Learned estimates of DFT results for real and hypothetical materials (not simulated directly):

| compound | theory | remark | result |
|---|---|---|---|
| AlAs0.4375P0.5625/In0.25Al0.75As0.25Sb0.75 on In0.49Ga0.51As(001) | ML-HSE06 + SOC | this method failed a lab check | valence band offset Ev(AlAs0.4375P0.5625) − Ev(In0.25Al0.75As0.25Sb0.75) -1.00 eV |
| Si/Si0.59375Ge0.40625 on Ge(001) | ML-HSE06 + SOC | this method failed a lab check | valence band offset Ev(Si) − Ev(Si0.59375Ge0.40625) -0.19 eV |
| AlP/Al0.4375Ga0.5625As0.625P0.375 on GaAs(001) | ML-HSE06 + SOC | this method failed a lab check | valence band offset Ev(AlP) − Ev(Al0.4375Ga0.5625As0.625P0.375) -0.55 eV |
| InAlAs (62.5% In)/HgZnTe (6.25% Hg), coherently strained to (001)-oriented InP | ML-HSE06 + SOC | this method failed a lab check | valence band offset Ev(In0.625Al0.375As) − Ev(Hg0.0625Zn0.9375Te) -0.34 eV |
| Al0.5Ga0.5As/Ge on GaAs(001) | ML-HSE06 + SOC | this method failed a lab check | valence band offset Ev(Al0.5Ga0.5As) − Ev(Ge) -0.90 eV |
| In0.5625Al0.4375As0.375Sb0.625/In0.0625Al0.0625Ga0.875Sb, coherently strained to (110)-oriented Al0.0625Ga0.9375Sb | ML-HSE06 + SOC | this method failed a lab check | valence band offset Ev(In0.5625Al0.4375As0.375Sb0.625) − Ev(In0.0625Al0.0625Ga0.875Sb) -0.31 eV |
| In0.75Ga0.25As0.4375P0.5625/GaAs, coherently strained to (001)-oriented InP | ML-HSE06 + SOC | this method failed a lab check | valence band offset Ev(In0.75Ga0.25As0.4375P0.5625) − Ev(GaAs) -0.37 eV |
| Cd0.75Mg0.25S0.6875Te0.3125/Al0.8125Ga0.1875As0.125Sb0.875, coherently strained to (001)-oriented GaSb | ML-HSE06 + SOC | this method failed a lab check | valence band offset Ev(Cd0.75Mg0.25S0.6875Te0.3125) − Ev(Al0.8125Ga0.1875As0.125Sb0.875) -1.08 eV |
| InAlP (18.75% In)/InGaAs (18.75% In), coherently strained to (001)-oriented GaAs | ML-HSE06 + SOC | this method failed a lab check | valence band offset Ev(In0.1875Al0.8125P) − Ev(In0.1875Ga0.8125As) -0.93 eV |
| InAlP (93.75% In)/In0.5625Al0.4375As0.8125P0.1875, coherently strained to (001)-oriented GaAs | ML-HSE06 + SOC | this method failed a lab check | valence band offset Ev(In0.9375Al0.0625P) − Ev(In0.5625Al0.4375As0.8125P0.1875) -0.22 eV |
| Si0.71875Ge0.28125/Ge on Si(001) | ML-HSE06 + SOC | this method failed a lab check | valence band offset Ev(Si0.71875Ge0.28125) − Ev(Ge) -0.77 eV |
| AlGaAs (62.5% Al)/HgCdS (6.25% Hg), coherently strained to (001)-oriented InP | ML-HSE06 + SOC | this method failed a lab check | valence band offset Ev(Al0.625Ga0.375As) − Ev(Hg0.0625Cd0.9375S) 1.19 eV |
| AlGaSb (62.5% Al)/In0.6875Ga0.3125As0.5625Sb0.4375, coherently strained to (001)-oriented GaSb | ML-HSE06 + SOC | this method failed a lab check | valence band offset Ev(Al0.625Ga0.375Sb) − Ev(In0.6875Ga0.3125As0.5625Sb0.4375) -0.01 eV |
| In0.5Al0.5As0.9375P0.0625/AlAs, coherently strained to (110)-oriented GaSb | ML-HSE06 + SOC | this method failed a lab check | valence band offset Ev(In0.5Al0.5As0.9375P0.0625) − Ev(AlAs) 0.08 eV |
| Zn0.6875Cd0.3125Se/Al0.6875Ga0.3125As0.9375P0.0625 on GaAs(001) | ML-HSE06 + SOC | this method failed a lab check | valence band offset Ev(Zn0.6875Cd0.3125Se) − Ev(Al0.6875Ga0.3125As0.9375P0.0625) -0.46 eV |
| Al0.5Ga0.5As0.3125P0.6875/Al0.4375Ga0.5625As on Al0.9375Ga0.0625As(001) | ML-HSE06 + SOC | this method failed a lab check | valence band offset Ev(Al0.5Ga0.5As0.3125P0.6875) − Ev(Al0.4375Ga0.5625As) -0.23 eV |
| In0.1875Al0.8125As0.4375P0.5625/Al0.5Ga0.5As0.8125P0.1875, coherently strained to (001)-oriented GaAs | ML-HSE06 + SOC | this method failed a lab check | valence band offset Ev(In0.1875Al0.8125As0.4375P0.5625) − Ev(Al0.5Ga0.5As0.8125P0.1875) -0.35 eV |
| In0.1875Al0.125Ga0.6875As/In0.25Ga0.75As0.4375Sb0.5625, coherently strained to (110)-oriented InP | ML-HSE06 + SOC | this method failed a lab check | valence band offset Ev(In0.1875Al0.125Ga0.6875As) − Ev(In0.25Ga0.75As0.4375Sb0.5625) -0.56 eV |
| InAlP (6.25% In)/InGaP (12.5% In), coherently strained to (110)-oriented AlAs0.45P0.55 | ML-HSE06 + SOC | this method failed a lab check | valence band offset Ev(In0.0625Al0.9375P) − Ev(In0.125Ga0.875P) -0.54 eV |
| AlAs/InAlP (6.25% In), coherently strained to (001)-oriented GaAs | ML-HSE06 + SOC | this method failed a lab check | valence band offset Ev(AlAs) − Ev(In0.0625Al0.9375P) 0.32 eV |
| InGaAs (31.25% In)/AlAs0.5P0.1875Sb0.3125, coherently strained to (001)-oriented Al0.75Ga0.25As | ML-HSE06 + SOC | this method failed a lab check | valence band offset Ev(In0.3125Ga0.6875As) − Ev(AlAs0.5P0.1875Sb0.3125) 0.14 eV |
| AlGaSb (87.5% Al)/InAlAs (6.25% In), coherently strained to (110)-oriented GaSb | ML-HSE06 + SOC | this method failed a lab check | valence band offset Ev(Al0.875Ga0.125Sb) − Ev(In0.0625Al0.9375As) 0.51 eV |
| Hg0.6875Zn0.1875Cd0.125Te/Zn0.0625Cd0.8125Mg0.125Te, coherently strained to (001)-oriented CdTe | ML-HSE06 + SOC | this method failed a lab check | valence band offset Ev(Hg0.6875Zn0.1875Cd0.125Te) − Ev(Zn0.0625Cd0.8125Mg0.125Te) 0.43 eV |
| InP/ZnCdS (12.5% Zn), coherently strained to (001)-oriented GaAs0.0625Sb0.9375 | ML-HSE06 + SOC | this method failed a lab check | valence band offset Ev(InP) − Ev(Zn0.125Cd0.875S) 0.80 eV |